Estimated by a model fitted to DFT

InGaZnO4 (P2/m), vacant Ga site beside Ta at an In site, an ordered alloy / estimated HSE06 / E_B (neutral): 4.32 eV
bixbyite In2O3, nearest-neighbour configuration of Be at a site normally held by In and a single Ti atom replacing In / ML-predicted HSE06 (remark: shallow levels aren't counted) / location of ε(+1/0) above the valence band edge: 0.86 eV
TiO2 (P42/mnm), vacancy-mediated As_Ti (V_Ti partner) carrying total charge -3, rutile / ML-predicted HSE06 / kinetic barrier to long-range diffusion: 1.89 eV
monoclinic HfO2 (P21/c), nearest-neighbour pair of W on the Hf sublattice and a single Mn interstitial / surrogate HSE06 (remark: shallow levels aren't counted) / +3/+2 level relative to the VBM: 2.5 eV
α-quartz SiO2 (P3221), Se on O's site next to interstitial O / surrogate HSE06 / association energy for Se_O(0) + O_i(0) → Se_O–O_i(0): 2.48 eV
YOF (R-3m), vacancy-assisted Sr on Y sites (with V_Y) in charge state -4, rhombohedral / ML-estimated r2SCAN / migration enthalpy: 2.96 eV
wurtzite AlN, extra Co atom between lattice sites and Ge substituting for Al side by side / ML-predicted HSE06 / binding energy with pair and constituents neutral: 1.74 eV
zinc-blende CdTe, single Zr atom replacing Cd immediately neighbouring the Te monovacancy / estimated HSE06 / E_B (neutral): 0.56 eV